Machine-learning estimates, not calculations

R-3m PdCoO2(0001) on P63mc CdS(0001)A | ML-estimated r2SCAN+rVV10 (remark: this method failed a lab check: work of separation) | work of separation: 2.3 J/m²
LaPd3(100) (Pm-3m) grown on Ba2Bi2O5(011) (P2_1/c) | ML-estimated r2SCAN+rVV10 (remark: this method failed a lab check: work of separation) | work of separation: 1.3 J/m²
P41212 SiO2(001) on P21 HfZrO4(001) [ferroelectric hafnia (100)] | ML-estimated r2SCAN+rVV10 | work of separation: 3.1 J/m²
Tc(10-10) (P6_3/mmc) grown on NdTe(100) (Fm-3m) | ML-estimated r2SCAN+rVV10 | work of separation: 2.5 J/m²
P63/mmc Ru(10-10) on Fm-3m CaTe(100) | ML-estimated r2SCAN+rVV10 (remark: this method failed a lab check: work of separation) | work of separation: 1.6 J/m²
Hf(10-10) (P6_3/mmc) grown on Ga2O3(01-12) (R-3c) | ML-estimated r2SCAN+rVV10 (remark: this method failed a lab check: work of separation) | work of separation: 3.8 J/m²
VTc(100) (Pm-3m) grown on Sr2Nb5O9(001) (P4/mmm) | ML-estimated r2SCAN+rVV10 | work of separation: 4.2 J/m²
Ti3SiC2(0001) (P6_3/mmc) grown on GeO2(101) (P4_2/mnm) | ML-estimated r2SCAN+rVV10 (remark: this method failed a lab check: work of separation) | work of separation: 5.7 J/m²
Pm-3m SrHg(100) on P4/mbm Hf3Ge2(111) | ML-estimated r2SCAN+rVV10 | work of separation: 2.1 J/m²
Tl(10-10) (P6_3/mmc) grown on YNi2(111) (Fd-3m) | ML-estimated r2SCAN+rVV10 | work of separation: 2.3 J/m²
NbGe2(0001) (P6_222) grown on PbS(111) (Fm-3m) | ML-estimated r2SCAN+rVV10 (remark: this method failed a lab check: work of separation) | work of separation: 1 J/m²
Pbcn W2C(010) on P4/mmm TiAl(001) | ML-estimated r2SCAN+rVV10 | work of separation: 5.4 J/m²